# Properties predicted by machine learning for materials that may not exist (not calculations)

ML-r2SCAN meta-GGA run on Ti9Mn20Nb8Pt3 [Cmcm] finished: formation energy = -0.2 eV/atom
ML-r²SCAN+rVV10 run on In2HfI6 [P21/c] finished: formation energy = -0.8 eV/atom
ML-r²SCAN+U run on Mg24Zn4CrV3O32 [C2/m] finished: formation energy = -2.7 eV/atom
ML-r2SCAN meta-GGA run on Ti2MoTl [P4/mmm] finished: formation energy = -0.1 eV/atom
ML-r2SCAN meta-GGA run on Ti5Fe2O2 [Imma] finished: formation energy = -1.3 eV/atom
ML-r2SCAN meta-GGA run on Gd4NiSi3O13 [P63] finished: formation energy = -3.3 eV/atom
ML-r²SCAN+U run on NiCr2O7 [Pa-3] finished: formation energy = -1.6 eV/atom
ML-r2SCAN meta-GGA run on CoRh4Ir4 [I4/mmm] finished: formation energy = 0.0 eV/atom